Calculated results with some random noise added

alpha-quartz silicon dioxide, S-for-O substitution complexed with the Cu interstitial (S_{O}–Cuᵢ)
functional: approximate HSE06 hybrid DFT
remark: S_O–Cu_i(+2) is lower with its parts further apart
transition level ε(2+/1+) measured from the VBM: 1.36 eV

gallium(III) arsenide, B-for-Ga substitution complexed with a Cu-for-Ga substitution (BGa–CuGa)
functional: approximate HSE06 hybrid DFT
transition level ε(1−/2−) measured from the VBM: 1.07 eV

aluminum nitride, B-for-Al substitution complexed with a Hf-for-Al substitution (BAl–HfAl)
functional: approximate HSE06 hybrid DFT
transition level ε(2+/1+) measured from the VBM: -0.29 eV

alpha-Al2O3 [R-3c], Ca on Al's site next to Zr on Al's site
functional: approximate HSE06 hybrid DFT
transition level ε(2+/1+) measured from the VBM: 0.52 eV